Machine-learning estimates, not calculations

* bixbyite In2O3 in #206, complex formed by a Ga atom occupying an In lattice site and N at an interstitial site: surrogate HSE06 binding energy (positive if they attract) (Ga_In(0) + N_i(+3) → Ga_In–N_i(+3)) 0.84 eV
* zinc-blende GaSb in F-43m, C on Ga's site next to Ga on Sb's site: ML-predicted HSE06 binding energy (positive if they attract) (C_Ga(+1) + Ga_Sb(-1) → C_Ga–Ga_Sb(0)) 0.85 eV
* monoclinic ZrO2 in #14, complex formed by an Al atom occupying a Zr lattice site and a Si atom occupying a Zr lattice site: estimated HSE06 binding energy (positive if they attract) (Al_Zr(-1) + Si_Zr(0) → Al_Zr–Si_Zr(-1)) 0.68 eV
* AlN, complex formed by a Ge atom occupying an Al lattice site and a La atom occupying an Al lattice site: estimated HSE06 binding energy (positive if they attract) (between neutral defects) 0.44 eV
* ZrSiO4 in I41/amd, Li on Si's site next to a vacancy of O: ML-HSE06 binding energy (positive if they attract) (Li_Si(0) + v_O(+2) → Li_Si–v_O(+2)) 2.15 eV
* MgO, complex formed by a F atom occupying an O lattice site and Ni at an interstitial site: estimated HSE06 binding energy (positive if they attract) (between neutral defects) 0.63 eV
* Si, complex formed by a substitutional As dopant and vanadium at an interstitial site: ML-predicted HSE06 binding energy (positive if they attract) (between neutral defects) 0.49 eV
* hexagonal La2O3 in #164, complex formed by a C atom occupying an O lattice site and a Sr atom occupying a La lattice site: ML-HSE06 binding energy (positive if they attract) (C_O(-1) + Sr_La(-1) → C_O–Sr_La(-2)) -0.19 eV